Output of a DFT surrogate for real and hypothetical materials (not calculations):

[ML-r2SCAN+rVV10 with HSE06 band edges] Ca3SiO(100) on top of AlInP2(100) [zincblende (110)]: valence band offset (Ca3SiO relative to AlInP2) = 1.16 eV
[ML-r2SCAN+rVV10 with HSE06 band edges] Sr3SiO(100) on top of RuSe2(100): valence band offset (Sr3SiO relative to RuSe2) = 1.29 eV
[ML-r2SCAN+rVV10 with HSE06 band edges] InGaSb2(001) [zincblende (100)] on top of TiO2(100) [P42/mnm]: valence band offset (InGaSb2 relative to TiO2) = 3.24 eV
[ML-r2SCAN+rVV10 with HSE06 band edges] V2O5(001) on top of rhombohedral Al2O3(0001): valence band offset (V2O5 relative to Al2O3) = -1.50 eV
[ML-r2SCAN+rVV10 with HSE06 band edges] hexagonal CuI(10-10) on top of SnO2(100): valence band offset (CuI relative to SnO2) = 2.95 eV
[ML-r2SCAN+rVV10 with HSE06 band edges] MgCN2(01-12) on top of Ba2Bi2O5(100): valence band offset (MgCN2 relative to Ba2Bi2O5) = -0.01 eV
[ML-r2SCAN+rVV10 with HSE06 band edges] MgO(100) on top of KLaO2(0001): valence band offset (MgO relative to KLaO2) = -3.76 eV
[ML-r2SCAN+rVV10 with HSE06 band edges] BAs(110) on top of KTaO3(110): valence band offset (BAs relative to KTaO3) = 3.40 eV